Task: estimate the ML-r²SCAN+rVV10 result for Ac2 Ba1 Se4 in Pnma.
Answer: distance to the next conduction band 0.26 eV

Q: What does ML-r2SCAN give for Au1 Cu3 Se2 in R-3m?
A: The distance to the next conduction band is 0.43 eV.

Q: What does ML-r²SCAN+rVV10 give for Ge10H10BiN11 in Pmc21?
A: The distance to the next conduction band is 0.15 eV.

Task: estimate the ML-r2SCAN result for Br1 Na3 O4 in Pmn2_1.
Answer: distance to the next conduction band 0.03 eV

Q: What does ML-r2SCAN give for Al1 Ge3 O9 Sc1 in P-1?
A: The distance to the next conduction band is 1.63 eV.

Task: estimate the ML-r²SCAN+rVV10 result for C15H14N2O in P-1.
Answer: distance to the next conduction band 0.07 eV

Task: estimate the ML-r²SCAN+rVV10 result for NaAcS2 in R-3m.
Answer: distance to the next conduction band 2.13 eV

Q: What does ML-r2SCAN give for O9 Tm2 Y4 in C2/c?
A: The distance to the next conduction band is 0.49 eV.

Q: What does ML-r2SCAN give for Mg1 O7 Si2 Sr2 in P-42_1m?
A: The distance to the next conduction band is 1.63 eV.

Task: estimate the ML-r2SCAN result for K4 O12 Pa3 Ta1 in Im-3m.
Answer: distance to the next conduction band 0.02 eV

Task: estimate the ML-r²SCAN+rVV10 result for C9H15W3O in P-1.
Answer: distance to the next conduction band 0.18 eV

Task: estimate the ML-r²SCAN+rVV10 result for K1 Rb1 Sb2 Zn2 in C2/m.
Answer: distance to the next conduction band 0.28 eV

Q: What does ML-r²SCAN+rVV10 give for As1 Li1 P1 in C2/c?
A: The distance to the next conduction band is 0.47 eV.

Q: What does ML-r²SCAN+rVV10 give for Cl1 H12 N1 Si5 in P2_1/m?
A: The distance to the next conduction band is 0.04 eV.

Task: estimate the ML-r²SCAN+rVV10 result for K2NaLi2Y3Cl14 in P1.
Answer: distance to the next conduction band 0.05 eV

Q: What does ML-r2SCAN give for Li2MgBr4 in Pnma?
A: The distance to the next conduction band is 0.74 eV.

Q: What does ML-r2SCAN give for Ge1 Pd1 Pt2 Ti2 in Pm?
A: The distance to the next conduction band is 0.06 eV.

Q: What does ML-r2SCAN give for N6 P2 Sr1 Zn3 in P-3m1?
A: The distance to the next conduction band is 1.44 eV.

Q: What does ML-r²SCAN+rVV10 give for C13H14N6As3 in P-1?
A: The distance to the next conduction band is 0.17 eV.

Q: What does ML-r²SCAN+rVV10 give for Cs4 Ge1 O4 in P-1?
A: The distance to the next conduction band is 0.88 eV.

Q: What does ML-r2SCAN give for Ba1 In1 O6 Sb1 Sr1 in F-43m?
A: The distance to the next conduction band is 3.79 eV.

Task: estimate the ML-r2SCAN result for Lu1 Nd15 O24 in C2.
Answer: distance to the next conduction band 0.52 eV

Q: What does ML-r2SCAN give for tripod kagome Nd3Mg2Sb3O14?
A: The distance to the next conduction band is 1.54 eV.

Q: What does ML-r²SCAN+rVV10 give for Ge1 S10 Sb4 Sr2 in P4_2/mbc?
A: The distance to the next conduction band is 0.11 eV.

Task: estimate the ML-r2SCAN result for C1 O5 Sr3 in I4/mcm.
Answer: distance to the next conduction band 0.09 eV

Q: What does ML-r²SCAN+rVV10 give for H10 N6 P2 S1 in P2_1/c?
A: The distance to the next conduction band is 0.31 eV.

Task: estimate the ML-r2SCAN result for Cs2Ra(SO3)2 in R-3m.
Answer: distance to the next conduction band 0.15 eV

Task: estimate the ML-r²SCAN+rVV10 result for Ca4 P2 Te1 in P3_2.
Answer: distance to the next conduction band 0.05 eV

Q: What does ML-r²SCAN+rVV10 give for Bi2 Br4 Po2 Sr1 in P2_1/m?
A: The distance to the next conduction band is 0.32 eV.

Task: estimate the ML-r2SCAN result for Ge2 Se1 Te1 in R-3m.
Answer: distance to the next conduction band 0.29 eV

Task: estimate the ML-r2SCAN result for Ag2 Bi1 S4 Sc1 in Pmn2_1.
Answer: distance to the next conduction band 0.06 eV

Task: estimate the ML-r2SCAN result for Rb3Sn(HF2)F6 in C2/c.
Answer: distance to the next conduction band 1.58 eV